{"compound": "P42/mnm RuO2(100) on R-3 BaSnF6(11-20)", "method": "ML-r2SCAN+rVV10", "remark": "this method failed a lab check", "separation work [J/m²]": 0.65}
{"compound": "Cr₈Al₂Ge", "space_group": "Cmmm, No. 65", "system": "(010) facet", "method": "ML-RPBE", "RPBE adsorption energy of H [eV]": -0.42}
{"compound": "Nb(110) on ZnTiO3(10−14) (ilmenite structure)", "method": "ML-r2SCAN+rVV10 with HSE06 band edges", "n-type Schottky barrier height [eV]": 0.99}
{"compound": "RhPdZn", "space_group": "P-3m1, No. 164", "method": "ML-r2SCAN", "predicted band gap [eV]": 0.00}
{"compound": "BaS₃", "space_group": "P-42₁m, No. 113", "system": "Si replacing S (Si(S))", "method": "ML-DD-RSH-CAM", "remark": "further charges may be stable", "donor level (+/0) above Ev [eV]": 0.93}
{"compound": "MgCaSi₂Sb₄", "space_group": "Cmme, No. 67", "method": "ML-r2SCAN", "E_f [eV per atom]": -0.21}
{"compound": "Zn₅Sb₂Te₄", "space_group": "P4₂/mnm, No. 136", "system": "Zn self-interstitial (Znᵢ)", "method": "ML-r2SCAN with HSE06 band edges", "remark": "further charges may be stable", "donor level (+/0) above Ev [eV]": 0.80}
{"compound": "MgNiSn₂O₆", "space_group": "R3, No. 146", "method": "ML-HSE06", "ion-clamped dielectric constant": 3.87}
{"compound": "AlPO₄", "space_group": "P3₁21, No. 152", "system": "Cl replacing O (Cl(O))", "method": "ML-HSE06", "remark": "further charges may be stable", "donor level (+/0) above Ev [eV]": 4.90}
{"compound": "FeAs₄", "space_group": "C222₁, No. 20", "method": "ML-r2SCAN", "conduction-band effective mass [m_0]": 1.01}
{"compound": "Zr₂Fe", "space_group": "I4/mmm, No. 139", "system": "(107) facet", "method": "ML-r2SCAN", "surface energy σ [J/m²]": 1.79}
{"compound": "LiBeP", "space_group": "R3m, No. 160", "method": "an ML model of an optimally tuned hybrid", "predicted band gap [eV]": 2.16}
{"compound": "junction between Ga₀.₈₇₅Al₀.₁₂₅As and Al₀.₃₁₂₅Ga₀.₆₈₇₅As₀.₇₅Sb₀.₂₅, pseudomorphic on GaAs(001)", "method": "ML-HSE06 with spin–orbit coupling", "remark": "this method failed a lab check", "Ev(Al₀.₁₂₅Ga₀.₈₇₅As) - Ev(Al₀.₃₁₂₅Ga₀.₆₈₇₅As₀.₇₅Sb₀.₂₅) [eV]": -0.31}
{"compound": "amorphous Hf55Zr35Ta10 oxide", "method": "ML-r2SCAN+rVV10", "remark": "a learned potential made the glass", "energy of formation from the elements [eV per atom]": -3.63}
{"compound": "tetragonal GeO₂ (110)/rhombohedral SrZrN₂ (10-14)", "method": "ML-r2SCAN+rVV10", "remark": "this method failed a lab check", "separation work [J/m²]": 1.13}
{"compound": "Cr₃Si deposited on H-terminated diamond (111)", "method": "ML-r2SCAN with HSE06 band edges", "remark": "this method failed a lab check", "n-type Schottky barrier height [eV]": 4.81}
{"compound": "CsCl-type PrCd (110) on top of tetragonal SnO₂ (100), fit 3", "method": "ML-r2SCAN+rVV10 with HSE06 band edges", "remark": "this method failed a lab check; 4f levels left out", "n-type Schottky barrier height [eV]": -0.64}
{"compound": "Sr₂SnN", "space_group": "Cmcm, No. 63", "method": "ML-r2SCAN+rVV10", "ωp [eV]": 3.24}
{"compound": "BaSc₃GaGe₃O₁₃", "space_group": "Amm2, No. 38", "system": "Ge antisite on the Sc site (Ge(Sc)), under the most favorable growth conditions for the defect", "method": "ML-r2SCAN with HSE06 band edges", "remark": "further charges may be stable", "ΔHf (EF = E_VBM + Eg/2) [eV]": 0.70}
{"compound": "Cr₅Co₆Mo₉", "space_group": "Cmmm, No. 65", "method": "ML-r2SCAN", "predicted band gap [eV]": 0.00}
{"compound": "amorphous germanium-tellurium-selenium (40 at.% Ge, 39 at.% Te and 21 at.% Se)", "method": "ML-r2SCAN", "remark": "a learned potential made the glass", "zero-frequency dielectric constant": 21.6}
{"compound": "ScPd deposited on 6H-SiC (000-1)", "method": "ML-r2SCAN", "interface energy E_int [J/m²]": 1.48}
{"compound": "CaIr₂Ga₂", "space_group": "P4/nmm, No. 129", "method": "ML-r2SCAN", "ωp [eV]": 3.77}
{"compound": "YF₃ (001)/Tl (0001) interface", "method": "ML-r2SCAN+rVV10", "remark": "this method failed a lab check", "ideal work of separation (W_sep) [J/m²]": 0.41}
{"compound": "La6FeSn2", "space_group": "P-62m", "system": "Sn migration by the vacancy mechanism, path: the easiest", "method": "ML-r2SCAN on a learned potential's paths", "migration barrier [eV]": 1.50}
{"compound": "BaY₃InGePt₃", "space_group": "C2/m, No. 12", "method": "ML-r2SCAN", "E_f [eV per atom]": -1.07}
{"compound": "BiGeS4", "space_group": "P21/c", "system": "Zr on Ge's site", "method": "ML-DD-RSH-CAM", "remark": "further charges may be stable", "donor level (+/0) above Ev [eV]": 0.58}
{"compound": "orthorhombic RuAs₂ (010)/orthorhombic SrCO₃ (001)", "method": "ML-r2SCAN+rVV10", "remark": "this method failed a lab check", "separation work [J/m²]": 0.34}
{"compound": "Ni₂TiGe", "space_group": "Fm-3m, No. 225", "system": "(100) facet", "method": "ML-r2SCAN", "work function φ [eV]": 4.54}
{"compound": "Pd3Cd", "space_group": "I4/mmm", "system": "(101) surface", "method": "ML-r2SCAN", "surface energy σ [J/m²]": 1.56}
{"compound": "monoclinic ScNbO₄ (010)/tetragonal Sr₃SiO₅ (110) interface, fit 2", "method": "ML-r2SCAN+rVV10 with HSE06 band edges", "Ev(ScNbO₄) - Ev(Sr₃SiO₅) [eV]": -1.71}
{"compound": "Co₃S₅", "space_group": "P4₂/n, No. 86", "method": "ML-r2SCAN", "E_f [eV per atom]": -0.37}